Rough figures, taken from calculations and perturbed at random

approximate HSE06 gives Cl on O's site next to N on O's site in monoclinic ZrO2 a fixed-charge binding energy (q = +3) of 0.86 eV.
approximate HSE06 gives Si on B's site next to a vacancy of B in c-BAs a binding energy of the 0 complex of 0.86 eV.
approximate r2SCAN predicts that Li on interstitial sites carrying total charge +1 in GaSb [F-43m] (zinc-blende) has a migration barrier (in all three dimensions) of 0.2 eV.
approximate HSE06 predicts that C on the S sublattice paired with the Mo monovacancy at nearest-neighbour distance in bulk 2H-MoS2 (remark: C_S–v_Mo(-2) can rearrange into a lower defect; C_S–v_Mo can rearrange into a lower defect) has a transition level for -1/-2 relative to the VBM of 1.46 eV.
approximate HSE06 predicts that the P_Si-H_i complex in α-quartz SiO2 (remark: P_Si–H_i(+2) is lower with its parts further apart) has an energy of the +2/0 transition above the valence band top of 3.73 eV.
approximate HSE06 gives interstitial B atoms, q = -1 in CaF2 [Fm-3m] (fluorite-type, unpaired electrons: 2) a hopping barrier for long-range diffusion (in all three dimensions) of 1.45 eV.
approximate HSE06 gives a nearest-neighbor pair of N at an O site and Mg on the Hf site in polar orthorhombic HfO2 (remark: Mg_Hf–N_O(-1) has rearranged away from the named sites; the host may rearrange around Mg_Hf–N_O(-1)) an energy released by the reaction Mg_Hf(-2) + N_O(+1) → Mg_Hf–N_O(-1) of 0.92 eV.
approximate HSE06 predicts that the Zn-on-Al substitution next to one Zr atom in place of a host Al atom in α-Al2O3 has an energy of the +2/+1 transition above the valence band top of 0.24 eV.
approximate HSE06 predicts that a V_O vacancy beside a F atom occupying an O site in rhombohedral LaAlO3 [R-3c] has a binding energy (Fermi level at the valence band's top) of -0.64 eV.
approximate HSE06 predicts that Ga replacing a Si atom next to a Ga_Si substitution in silicon has a position of the 0/-1 level above the VBM of 0.52 eV.
approximate HSE06 gives a nearest-neighbor pair of a vacant Mg site and Al substituting for Mg in MgO [Fm-3m] a 0/-1 thermodynamic level below the CBM of 5.6 eV.
approximate HSE06 predicts that the Al_Si-Cl_C complex in 4H-SiC has a thermodynamic charge transition level (+2/+1) from the valence band of 2.6 eV.